At the ML model of the study of a defect (r²SCAN, against HSE06's band edges) level, H$_\text{i}$ in cubic In$_{4}$GeS$_{4}$ in Pa-3, cubic (remark: further charges may be stable) shows a defect's formation energy in mid-gap, under the growth that favours it of 0.75 eV.
At the ML-r2SCAN level, monoclinic CoNi$_{9}$Li$_{6}$O$_{20}$ in C2/m, monoclinic shows an estimated band gap of 0.20 eV.
According to ML-r2SCAN, the (001) face of monoclinic TaLi$_{2}$NaSi$_{4}$O$_{12}$ in P2$_{1}$, monoclinic (from the bulk band edges) has an ionization potential of 7.63 eV.
According to ML-r2SCAN, orthorhombic Ga$_{3}$LaCaO$_{7}$ in Cmm2, orthorhombic has a hole mass of 4.0 m_e.
At the ML-DD-RSH-CAM level, Zr on Sn's site in Li5Ga3SnS9 in P-43n (remark: further charges may be stable) shows a transition level above valence band (0/-1) of 4.12 eV.
According to ML-r²SCAN+rVV10, RaMg2In7Au7Se17 in Fdd2 has a mean lattice thermal conductivity with one isotope of each element at 300 K by the Boltzmann equation in r2SCAN of 0.46 W/(m K).
According to ML-r²SCAN with HSE06 band edges, ErPt2 on Ge(111) (remark: this method failed a lab check; 4f levels left out) has an electron barrier of 0.52 eV.
At the ML-HSE06 level, monoclinic NaRbSiO$_{3}$ in C2/c, monoclinic shows an electronic permittivity of 2.45.